A fitted model's guesses for real and hypothetical materials:

| Compound | Symmetry | Method | ε_inf |
|---|---|---|---|
| Ga4C3 | I-43d | ML-DFT-HSE06 | 9.9 |